Estimates, from a fitted model

Columns: ML-estimated bulk modulus [GPa]; ML-estimated thermal conductivity [W/m·K]; ML-estimated hardness [GPa]; ML-estimated atomic volume [Å³]; ML-estimated formation enthalpy [eV/atom]
P1 I2Cl4O15 is 17 1.27 1.49 15.71 -0.13
Sb4H4BrNO6 is 29 1.09 1.65 14.57 -1.04
TiZrErC is 100 16.9 4.41 18.44 -0.55
CaCo4Sb12 is 90 3.20 5.4 22.5 -0.23
Cmmm Zr4N3 is 210 21.2 12.9 13.69 -1.71
orthorhombic Al4La2O9 (Pbam, #55) is 150 5.6 12.2 11.86 -3.58
Er2Eu5Pd2Te2 is 39 2.16 1.49 31.2 -1.04
MgTe2PbO7 is 90 2.06 6.5 13.27 -1.58
orthorhombic Sr2CeS4 (Pbam, #55) is 53 1.36 2.80 26.0 -2.33
Ca2CoCu2Se2O2 is 74 2.15 3.31 15.59 -1.56
CuAlF5 is 44 3.63 5.1 11.31 -3.02
defect chalcopyrite Al2HgTe4 is 33 1.17 1.71 31.3 -0.50
AsHoO10S3Y6 is 120 1.99 6.7 15.40 -3.26
DyBiTe is 64 13.8 1.77 29.1 -1.14
Cs2SeBr6 is 14 0.498 0.76 34.1 -1.08
FeTeBr is 23 2.39 1.62 25.9 -0.44
TlHgBr3 is 17 0.271 0.344 32.3 -0.74
Ge7Sb2H9C2 is 19 2.78 2.57 16.61 0.10
Fd-3m V2S is 160 7.6 6.7 13.57 -0.75
LaGdC2 is 80 4.64 5.5 19.22 -0.42
Cu4Ge2O7(OH)2 is 72 3.93 5.4 11.29 -1.28
Er0.83Ca0.17MnO3 is 180 2.77 13.8 11.27 -3.02
LiFeBr4 is 15 1.59 0.93 27.1 -1.05
Zn2Mo3N is 230 9.0 7.5 13.11 -0.22
B6Pt5 is 240 22.3 11.1 10.61 -0.12
SrZrGaSn2 is 60 13.5 3.12 25.3 -0.61
VAl2 is 120 13.6 4.45 14.70 -0.24
Hg6In5Br7 is 20 0.487 0.59 30.7 -0.58
Li4V3Zn3O12F is 79 2.18 5.00 11.65 -2.37
Ta2H is 210 35.7 6.8 12.75 -0.11
CsMo6O8 is 100 3.49 9.3 13.79 -1.80
Nb0.05Ta0.95C0.99 is 340 51 18.2 10.99 -0.74